Calculated results with some random noise added

approximate HSE06 predicts that the tin-nitrogen pair (SnC–NC) in carbon [Fd-3m] has a binding energy (positive if they attract) (N_C(0) + Sn_C(0) → N_C–Sn_C(0)) of 1.47 eV.

approximate HSE06 gives the sulfur-arsenic pair (SO–AsSi) in quartz (silica) [P3_221] a binding energy (positive if they attract) (As_Si(0) + S_O(0) → As_Si–S_O(0)) of 0.99 eV.

approximate HSE06 gives the vacancy-phosphorus pair (VN–PN) in wurtzite gallium nitride [P6_3mc] a binding energy (positive if they attract) (Fermi level at the valence band's top) of -0.13 eV.

approximate HSE06 predicts that Nb on Mo's site next to a vacancy of Mo in 2H-MoS2 [P63/mmc] has a binding energy (positive if they attract) (between neutral defects) of 0.45 eV.

approximate HSE06 gives the magnesium-carbon pair (MgSi–CN) in β-silicon nitride (remark: C_N–Mg_Si can rearrange into a lower defect) a binding energy (positive if they attract) (Fermi level at the conduction band's bottom) of -2.05 eV.

approximate HSE06 predicts that F on O's site next to N on O's site in HfSiO4 [I41/amd] (remark: the host may rearrange around F_O–N_O(-2); the host may rearrange around F_O(-1)) has a binding energy (positive if they attract) (F_O(-1) + N_O(-1) → F_O–N_O(-2)) of -0.01 eV.

approximate HSE06 gives the silicon-magnesium pair (SiIn–MgIn) in zinc-blende indium phosphide [F-43m] a binding energy (positive if they attract) (Fermi level at the valence band's top) of 0.18 eV.

approximate HSE06 gives the oxygen-hydrogen pair (O_i–H_i) in monoclinic zirconium dioxide [P2_1/c] a binding energy (positive if they attract) (between neutral defects) of 2.46 eV.